# Estimates from a network trained on simulations for possibly hypothetical materials (not calculations)

Formula	Theory	Interface energy [J m⁻²]
film of PdSn4 on ZnO (000-1)	ML-r2SCAN	0.85